# ML estimates for real and hypothetical materials

Within ML-r2SCAN meta-GGA, V_La^× in FCa2LaPt (space group P4/mmm, No. 123) (La-rich growth conditions) is found to have a total moment difference (final − initial) of 0.00 μ_B.
Within ML-r2SCAN meta-GGA, V_Te^× in Sc2Se2Te (space group C2/m, No. 12) (Te-rich growth conditions) is found to have a total moment difference (final − initial) of 0.00 μ_B.
A neutral O vacancy in BaB4O7 (space group Pnma) (O-rich) was studied in ML-r2SCAN meta-GGA, where its total moment difference (final − initial) equals -0.02 μ_B.
Within ML-r²SCAN+rVV10, V_N^× in Zn(dca)2 (space group Pnma, No. 62) (N-rich growth conditions) is found to have a total moment difference (final − initial) of 1.03 μ_B.
Within ML-r2SCAN meta-GGA, V_Ba^× in Ba2NBr (space group R-3m, No. 166) (Ba-rich growth conditions) is found to have a total moment difference (final − initial) of 0.62 μ_B.
V_Co^× in SrCoNi (space group Imma, No. 74) (Co-rich growth conditions) was studied in ML-r2SCAN meta-GGA, where its total moment difference (final − initial) equals -0.60 μ_B.
V_Zr^× in YZr (space group Pbcm, No. 57) (Zr-rich growth conditions) was studied in ML-r2SCAN meta-GGA, where its total moment difference (final − initial) equals 0.00 μ_B.
V_Bi^× in BaGaBi3 (space group Pmn2_1, No. 31) (Bi-rich growth conditions) was studied in ML-r²SCAN+rVV10, where its total moment difference (final − initial) equals 0.00 μ_B.
V_Cu^× in CaCu3Ir4O12 (space group Im-3, No. 204) (Cu-rich growth conditions) was studied in ML-r2SCAN meta-GGA, where its total moment difference (final − initial) equals 2.85 μ_B.
Within ML-r2SCAN meta-GGA, V_O^× in SrSn4O9 (space group P321, No. 150) (O-rich growth conditions) is found to have a total moment difference (final − initial) of 0.00 μ_B.
A neutral C vacancy in C26H36N2O2 (space group P-1) (C-rich) was studied in ML-r2SCAN meta-GGA, where its total moment difference (final − initial) equals -0.02 μ_B.
V_Fe^× in BiFeO5 (space group C2/c, No. 15) (Fe-rich growth conditions) was studied in ML-r2SCAN meta-GGA, where its total moment difference (final − initial) equals 2.66 μ_B.
Within ML-r2SCAN meta-GGA, V_C^× in Ti2CO2 (space group Cm, No. 8) (C-rich growth conditions) is found to have a total moment difference (final − initial) of 0.01 μ_B.
V_O^× in Cs3Bi(AsO4)2 (space group P-3m1, No. 164) (O-rich growth conditions) was studied in ML-r2SCAN meta-GGA, where its total moment difference (final − initial) equals 0.00 μ_B.
Within ML-r2SCAN meta-GGA, V_Be^× in BeSnAs2 (space group I-42d, No. 122) (Be-rich growth conditions) is found to have a total moment difference (final − initial) of 0.01 μ_B.
A neutral Sn vacancy in Sn3Cu4 (space group P2/c) (Sn-rich) was studied in ML-r2SCAN meta-GGA, where its total moment difference (final − initial) equals -0.01 μ_B.
Within ML-r2SCAN meta-GGA, V_Mo^× in FeMo4S8 (space group F-43m, No. 216) (Mo-rich growth conditions) is found to have a total moment difference (final − initial) of 0.03 μ_B.
Within ML-r2SCAN meta-GGA, V_S^× in BaAu2SnS4 (space group C222_1, No. 20) (S-rich growth conditions) is found to have a total moment difference (final − initial) of 0.00 μ_B.
V_Ca^× in Ca3AlSb3 (space group Cmce, No. 64) (Ca-rich growth conditions) was studied in ML-r²SCAN+rVV10, where its total moment difference (final − initial) equals 0.00 μ_B.
Within ML-r2SCAN meta-GGA, V_Ga^× in Y3Rh6Ga2 (space group Im-3m, No. 229) (Ga-rich growth conditions) is found to have a total moment difference (final − initial) of 0.00 μ_B.
Within ML-r²SCAN+U, V_Mg^× in MgW4O12 (space group P-42m, No. 111) (Mg-rich growth conditions) is found to have a total moment difference (final − initial) of -0.03 μ_B.
Within ML-r2SCAN meta-GGA, V_Sn^× in Rh2ScSn (space group Fm-3m, No. 225) (Sn-rich growth conditions) is found to have a total moment difference (final − initial) of -1.96 μ_B.
V_Ga^× in Heusler Co2TaGa (Ga-rich growth conditions) was studied in ML-r2SCAN meta-GGA, where its total moment difference (final − initial) equals -3.12 μ_B.
V_Te^× in Li2SnTe3 (space group Imm2, No. 44) (Te-rich growth conditions) was studied in ML-r²SCAN+rVV10, where its total moment difference (final − initial) equals 0.00 μ_B.
Within ML-r2SCAN meta-GGA, V_O^× in Y3BiO3 (space group C2/m, No. 12) (O-rich growth conditions) is found to have a total moment difference (final − initial) of 0.01 μ_B.
V_Ca^× in CaNiO2 (space group P4/mmm, No. 123) (Ca-rich growth conditions) was studied in ML-r2SCAN meta-GGA, where its total moment difference (final − initial) equals 0.09 μ_B.
V_N^× in lunar caustic (space group R3c, No. 161) (N-rich growth conditions) was studied in ML-r2SCAN meta-GGA, where its total moment difference (final − initial) equals 1.04 μ_B.
V_Ge^× in Ni2CdGeSeS3 (space group Cm, No. 8) (Ge-rich growth conditions) was studied in ML-r2SCAN meta-GGA, where its total moment difference (final − initial) equals 0.03 μ_B.
A neutral Pt vacancy in TaPt (space group P4/nmm) (Pt-rich) was studied in ML-r2SCAN meta-GGA, where its total moment difference (final − initial) equals -0.01 μ_B.
V_Mg^× in magnesium difluoride (space group P-1, No. 2) (Mg-rich growth conditions) was studied in ML-r2SCAN meta-GGA, where its total moment difference (final − initial) equals 1.98 μ_B.
V_O^× in copper(I) gallium oxide (space group R-3m, No. 166) (O-rich growth conditions) was studied in ML-r2SCAN meta-GGA, where its total moment difference (final − initial) equals 0.00 μ_B.
Within ML-r2SCAN meta-GGA, V_Si^× in Cr2Al3Si (space group Fd-3m, No. 227) (Si-rich growth conditions) is found to have a total moment difference (final − initial) of 0.43 μ_B.